Rough figures, taken from calculations and perturbed at random

At the approximate HSE06 level, Ti on Hf's site in polar orthorhombic HfO2 shows a E(0/-1) − E_VBM of 3.44 eV.
According to approximate HSE06, C on Al's site next to Cl on O's site in alpha-Al2O3 (R-3c) (remark: a lower state of C_Al–Cl_O(+3) may be missing; C_Al–Cl_O can rearrange into a lower defect) has a +3/+2 thermodynamic level (from VBM) of 0.36 eV.
According to approximate HSE06, an As_Si substitution next to carbon replacing an oxygen atom in α-quartz SiO2 (remark: As_Si–C_O(+1) can rearrange into a lower defect; As_Si–C_O can rearrange into a lower defect) has a ε(+1/0) above the valence band maximum of 3.09 eV.
At the approximate HSE06 level, the 1NN complex of the Ga_Al substitutional defect with one B atom in place of a host Al atom in wurtzite AlN shows a +1/0 thermodynamic level (from VBM) of 0.3 eV.
According to approximate HSE06, C on O's site next to a vacancy of O in monoclinic ZrO2 has a ε(-1/-2) referenced to the valence band edge of 4.63 eV.
At the approximate HSE06 level, F on C's site next to Mg on Si's site in 4H-SiC (P63mc) shows a location of ε(+1/-1) above the valence band edge of 1.92 eV.
According to approximate HSE06, the Al_Hf-Y_Hf pair in HfZrO4 (Pc) (an ordered alloy) (remark: the host may rearrange around Al_Hf–Y_Hf(0)) has a 0/-2 ionization level above the VBM of 1.31 eV.
According to approximate HSE06, a P atom occupying an In site paired with substitutional Se on the P sublattice in cubic InP (F-43m) has a +2/+1 thermodynamic level (from VBM) of 0.46 eV.
According to approximate HSE06, Al on Ti's site next to interstitial H in anatase TiO2 (I41/amd) has a ε(+1/0) above the valence band maximum of 0.84 eV.
At the approximate HSE06 level, a single B atom replacing Si next to C substituting for N in beta-Si3N4 (P63/m) shows a +2/+1 ionization level above the VBM of -0.51 eV.